Within ML-r2SCAN+rVV10, Tl3Ta3W13S32 [#187] is found to have a G-modulus of 24.6 GPa.
Within ML-r2SCAN+rVV10 with HSE06 band edges, a fcc silver(110) contact on cubic strontium titanate (100) (remark: this method failed a lab check) is found to have an n-SBH of 0.21 eV.
a zirconium carbide (100) contact to tin monoxide monolayer was studied in ML-r2SCAN+rVV10, where its work of adhesion W_adh for rigid separation equals 0.57 J m-2.
Within ML-r2SCAN+rVV10, KBaBiO4 [P4/nmm] is found to have an effective mass of holes of 3.7 m_0.